Crystal; Method; Remark; Estimated Tauc gap [eV]
non-crystalline Sb₂₁Bi₂₆In₁₁Te₄₂; ML-r2SCAN with HSE06's shift; "a learned potential made the glass; this method failed a lab check"; 0.6
non-crystalline Si₀.₈Ca₀.₁₂B₀.₀₈O₁.₁₈₃N₀.₄₃₈; ML-r2SCAN with HSE06's shift; "a learned potential made the glass; this method failed a lab check"; 5.6
non-crystalline 96.4GeO₂-3.6P₂O₅ (mol%); ML-r2SCAN with HSE06's shift; "a learned potential made the glass; this method failed a lab check"; 4.9
non-crystalline Si₀.₉₃Zr₀.₀₇ON₀.₆₆₇; ML-r2SCAN with HSE06's shift; "a learned potential made the glass; this method failed a lab check"; 4.1
amorphous Ge31Te52Se17; ML-r2SCAN with HSE06's shift; "a learned potential made the glass; this method failed a lab check"; 0.7
non-crystalline Zr₀.₅₆B₀.₂₅La₀.₁₉O₁.₃₃₉N₀.₂₉₄; ML-r2SCAN with HSE06's shift; "a learned potential made the glass; this method failed a lab check"; 3.9
non-crystalline 73.4SiO₂-19B₂O₃-7.6P₂O₅ (mol%); ML-r2SCAN with HSE06's shift; "a learned potential made the glass; this method failed a lab check"; 8.0
amorphous Ge18Sn18Sb64; ML-r2SCAN with HSE06's shift; "a learned potential made the glass; this method failed a lab check"; 0.3